{"formula": "a-S₀.₄₁Te₀.₃₉Ge₀.₂", "xc": "ML-r²SCAN+D3", "remark": "a learned potential made the glass", "formation energy [eV/atom]": -0.09}
{"formula": "amorphous As33Se67", "xc": "ML-r²SCAN+D3", "remark": "a learned potential made the glass", "formation energy [eV/atom]": 0.00}
{"formula": "amorphous Si50Al50 oxynitride with 11% N", "xc": "ML-r²SCAN", "remark": "a learned potential made the glass", "formation energy [eV/atom]": -2.76}
{"formula": "amorphous Ga14Ge7Te52S27", "xc": "ML-r²SCAN+D3", "remark": "a learned potential made the glass", "formation energy [eV/atom]": -0.19}
{"formula": "a-Si₀.₉₇La₀.₀₃Ox", "xc": "ML-r²SCAN", "remark": "a learned potential made the glass", "formation energy [eV/atom]": -2.95}
{"formula": "amorphous Ti57Al30Si13 oxide", "xc": "ML-r²SCAN", "remark": "a learned potential made the glass", "formation energy [eV/atom]": -2.97}
{"formula": "a-SiTiOx (Si:Ti = 96:4)", "xc": "ML-r²SCAN", "remark": "a learned potential made the glass", "formation energy [eV/atom]": -2.92}
{"formula": "amorphous tantalum silicon lanthanum oxynitride (Ta₀.₄₇Si₀.₂₉La₀.₂₄O₁.₃₃₆N₀.₅₁₉)", "xc": "ML-r²SCAN", "remark": "a learned potential made the glass", "formation energy [eV/atom]": -2.56}
{"formula": "amorphous Al78Ta12Si10 oxide", "xc": "ML-r²SCAN", "remark": "a learned potential made the glass", "formation energy [eV/atom]": -3.07}
{"formula": "amorphous As21Se46Te33", "xc": "ML-r²SCAN+D3", "remark": "a learned potential made the glass", "formation energy [eV/atom]": 0.05}
{"formula": "a-S₀.₄₈Ge₀.₃₄Ga₀.₁₈", "xc": "ML-r²SCAN+D3", "remark": "a learned potential made the glass", "formation energy [eV/atom]": -0.31}
{"formula": "amorphous Y40Si27Ta17Ag16 oxide", "xc": "ML-r²SCAN", "remark": "a learned potential made the glass", "formation energy [eV/atom]": -3.12}